Estimates, from a fitted model

For each compound: ML-estimated electron affinity E_A [eV]; ML-estimated polycrystalline bulk modulus [GPa]; ML-estimated volume per atom [Å³]
GeH6CBr3N 3.25, 10.8, 16.2
diyttrium triselenide 3.37, 55, 28
C1 Ge2 N4 (Aea2) 3.32, 67, 14.2
SeH4C3SBrN3 (P21/c) 3.17, 10.7, 14.0
Al4Ga2Se9 3.77, 44.2, 25
CsRb6Sn3I19 4.37, 10.2, 44
Ag3In2ErSe6 4.63, 51, 25
Ag1 Bi1 Br4 4.00, 20.5, 31
Br3 Rb1 Te1 (Pm3̄m) 3.75, 13.5, 37
KAu (Pm-3m) 2.04, 20.8, 30
Ag2 Ba1 O4 Si1 (P3₁) 3.46, 84, 15.0
Rb2BaHgGeS5 2.95, 28.7, 28
lithium aluminum disulfide 2.70, 50, 19.7
Gd4 N2 S3 2.93, 76, 21
In4 Se8 Ti1 4.82, 33.3, 27
Ag3 C6 Cu1 N6 Rb1 2.81, 19.8, 19.1
Si2.76P0.24N4 1.56, 230, 10.9
Ag2 S1 Se1 Zn1 4.20, 61, 21
I5 K1 Pt1 4.39, 11.4, 40
SnH₅CN₂Cl₃ 3.41, 11.2, 15.4
O9 Tb4 Zn3 2.54, 140, 13.6
tristrontium dinitride 1.62, 61, 23
PdSe0.5S0.5 5.28, 109, 18.2
Cs₀.₉₅Rb₀.₀₅Li₂Sb 1.65, 16.6, 30